Approximate values from a learned model (not simulated directly)

Sr9In4Ge6P14 [P4_2mc]; ML-r2SCAN+rVV10; shear modulus 31.9 GPa